* Rb2CuAuBr6 (space group I4/mmm): ML-r²SCAN+rVV10 vibrational free energy at 1000 K -587 meV atom⁻¹